# Neural-network predictions for real and hypothetical materials

With ML-r2SCAN+rVV10 with HSE06 band edges, we obtain for Cl on O's site in GeOF2 in Pca21 (remark: further charges may be stable) a (+1/0) donor level above the valence band of 4.35 eV.

Calculations on a Sc_Gd center in Gd2Cr3O12 in No. 32 with ML-HSE06 (remark: further charges may be stable) yield a (+1/0) donor level above the valence band of 0.63 eV.

Calculations on a Ge_Mg center in MgGeO3 in No. 15 with ML-r2SCAN with HSE06 band edges (remark: further charges may be stable) yield a (+1/0) donor level above the valence band of 3.45 eV.

With ML-HSE06, we obtain for H on S's site in ZnS in P63mc (remark: further charges may be stable) a (+1/0) donor level above the valence band of 2.29 eV.

With ML-r2SCAN with HSE06 band edges, we obtain for Se on F's site in ScIrF6 in P21 (remark: further charges may be stable) a (+1/0) donor level above the valence band of 1.07 eV.

With ML-HSE06, we obtain for an At_O center in SrV2O6 in No. 12 (remark: further charges may be stable) a (+1/0) donor level above the valence band of 2.50 eV.

With ML-HSE06, we obtain for an Al_Ti center in CaSc2TiO6 in No. 146 (remark: further charges may be stable) a (+1/0) donor level above the valence band of 0.84 eV.

Calculations on an O_i center in Ba3Tm2O5Cl2 in No. 139 with ML-PBE0 (remark: further charges may be stable; 4f levels left out) yield a (+1/0) donor level above the valence band of 0.71 eV.

Calculations on a P_Se center in La10Se19 in No. 86 with ML-r2SCAN+rVV10 with HSE06 band edges (remark: further charges may be stable) yield a (+1/0) donor level above the valence band of 0.07 eV.

With ML-HSE06, we obtain for a S_i center in ordered Cd2SnTe2.25S0.75 in No. 2 (remark: further charges may be stable) a (+1/0) donor level above the valence band of 0.06 eV.

With ML-DD-RSH-CAM, we obtain for a Si_Ga center in Ca2GaTaO6 in No. 87 (remark: further charges may be stable) a (+1/0) donor level above the valence band of 6.14 eV.

With ML-r2SCAN with HSE06 band edges, we obtain for Bi on Si's site in Cu2HgSiSe2S2 in Fmm2 (remark: further charges may be stable) a (+1/0) donor level above the valence band of 0.85 eV.

Calculations on a Mn_i center in ordered Rb0.75Na0.25MnOsO6 in No. 147 with ML-HSE06 (remark: further charges may be stable) yield a (+1/0) donor level above the valence band of 1.68 eV.

With ML-r2SCAN with HSE06 band edges, we obtain for a C_N center in Sr2TaN3 in No. 15 (remark: further charges may be stable) a (+1/0) donor level above the valence band of 0.65 eV.

With ML-r2SCAN with HSE06 band edges, we obtain for a C_O center in BaSi6ON8 in No. 44 (remark: further charges may be stable) a (+1/0) donor level above the valence band of 2.34 eV.

Calculations on O vacancy in Nd2Mo3O12 in Pbcn with ML-HSE06 (remark: further charges may be stable; 4f levels left out) yield a (+1/0) donor level above the valence band of 4.07 eV.

Calculations on a W_Ga center in GaN in No. 136 with ML-HSE06 (remark: further charges may be stable) yield a (+1/0) donor level above the valence band of 2.94 eV.

With ML-r2SCAN with HSE06 band edges, we obtain for a Mg_Ag center in AgVO3 in No. 8 (remark: further charges may be stable) a (+1/0) donor level above the valence band of 2.14 eV.

With ML-r2SCAN with HSE06 band edges, we obtain for a V_Ge center in SrAl2Ge2O8 in No. 14 (remark: further charges may be stable) a (+1/0) donor level above the valence band of 2.01 eV.

Calculations on a Te_Zn center in ordered ZnTe0.5S0.5 in No. 115 with ML-r2SCAN+rVV10 with HSE06 band edges (remark: further charges may be stable) yield a (+1/0) donor level above the valence band of 0.49 eV.

With ML-r2SCAN with HSE06 band edges, we obtain for an O_i center in K3AsO4 in No. 31 (remark: further charges may be stable) a (+1/0) donor level above the valence band of 1.01 eV.

With ML-r2SCAN with HSE06 band edges, we obtain for a Si_Ti center in TiO2 in No. 60 (remark: further charges may be stable) a (+1/0) donor level above the valence band of 0.82 eV.

Calculations on an Al_Ti center in ordered Hf0.5Ti0.5O2 in No. 13 with ML-DD-RSH-CAM (remark: further charges may be stable) yield a (+1/0) donor level above the valence band of 1.28 eV.

With ML-r2SCAN with HSE06 band edges, we obtain for interstitial B in CaGeB2O6 in C2/c (remark: further charges may be stable) a (+1/0) donor level above the valence band of 4.52 eV.

Calculations on F vacancy in CaZr2F10 in C2/c with ML-DD-RSH-CAM (remark: further charges may be stable) yield a (+1/0) donor level above the valence band of 8.94 eV.

With ML-r2SCAN with HSE06 band edges, we obtain for an O_i center in ordered Cd2.5Hg2.5Si3O11 in No. 8 (remark: further charges may be stable) a (+1/0) donor level above the valence band of 0.99 eV.

With ML-HSE06, we obtain for a Ni_Mg center in Mg3Al14O24 in No. 8 (remark: further charges may be stable) a (+1/0) donor level above the valence band of 1.44 eV.

Calculations on Sb on Ge's site in GeS2 in I-42d with ML-DD-RSH-CAM (remark: further charges may be stable) yield a (+1/0) donor level above the valence band of 2.30 eV.

With ML-DD-RSH-CAM, we obtain for a V_N center in Zn3BN3 in No. 14 (remark: further charges may be stable) a (+1/0) donor level above the valence band of 2.74 eV.

Calculations on a Fe_Ag center in Ag2FeAlTe4 in No. 82 with ML-r2SCAN+rVV10 with HSE06 band edges (remark: further charges may be stable) yield a (+1/0) donor level above the valence band of 0.70 eV.

With ML-HSE06, we obtain for a K_Ba center in Ba3Zr2O7 in No. 139 (remark: further charges may be stable) a (+1/0) donor level above the valence band of 0.61 eV.

Calculations on Mo on V's site in ScVO4 in I41/amd with ML-DD-RSH-CAM (remark: further charges may be stable) yield a (+1/0) donor level above the valence band of 4.33 eV.